Estimates for ideal, clean interfaces

According to ML-estimated r²SCAN+rVV10, PdCoO₂(0001) deposited on ScS(100) has a W_sep of 4.5 J m-2. According to ML-estimated r²SCAN+rVV10, P213 RhSi(111) on R-3m RbLuO2(10-14) (remark: this method failed a lab check: work of separation) has a W_sep of 1.1 J m-2. According to ML-estimated r²SCAN+rVV10, TaO₂(100) deposited on Cr₃Si(111) has a W_sep of 2.7 J m-2. At the ML-estimated r²SCAN+rVV10 level, t-ZrO₂(100) deposited on SrTe(100) shows a W_sep of 0.6 J m-2. According to ML-estimated r²SCAN+rVV10, Co₂B(110) deposited on LuN(100) (remark: this method failed a lab check: work of separation) has a W_sep of 2.8 J m-2. At the ML-estimated r²SCAN+rVV10 level, Re(101̄1) deposited on BaCu₂O₂(100) (remark: this method failed a lab check: work of separation) shows a W_sep of 2.1 J m-2. According to ML-estimated r²SCAN+rVV10, Nb₅N₆(0001) deposited on V₂GaC(0001) has a W_sep of 2.4 J m-2. At the ML-estimated r²SCAN+rVV10 level, Sr(001) on top of MnP-structured NiGe(011) (remark: this method has passed no lab check, and failed one on pairs that react) shows a W_sep of 2.1 J m-2. According to ML-estimated r²SCAN+rVV10, Er(0001) deposited on Li₂CeP₂(0001) (remark: this method failed a lab check: work of separation) has a W_sep of 1.6 J m-2. At the ML-estimated r²SCAN+rVV10 level, Pd(111) deposited on SrMg₂N₂(101̄1) (remark: this method failed a lab check: work of separation) shows a W_sep of 1.8 J m-2. According to ML-estimated r²SCAN+rVV10, Pm-3m PbTiO3(100) on P21/m Bi2In4S9(100) has a W_sep of 0.5 J m-2. At the ML-estimated r²SCAN+rVV10 level, trigonal La₂O₃(011̄1) deposited on RbDyS₂(0001) shows a W_sep of 0.3 J m-2. At the ML-estimated r²SCAN+rVV10 level, ScTe(101̄3) deposited on RuAl(111) shows a W_sep of 3.8 J m-2. At the ML-estimated r²SCAN+rVV10 level, Mg(0001) on top of cubic perovskite-structured SrMoO₃(110) (remark: this method has passed no lab check, and failed one on pairs that react) shows a W_sep of 1.5 J m-2. According to ML-estimated r²SCAN+rVV10, Nb(110) on top of Ti-terminated 211 MAX-structured Ti₂SC(0001) (remark: this method has passed no lab check, and failed one on pairs that react) has a W_sep of 4.2 J m-2. At the ML-estimated r²SCAN+rVV10 level, PrN(100) deposited on Ge(100) shows a W_sep of 1.1 J m-2.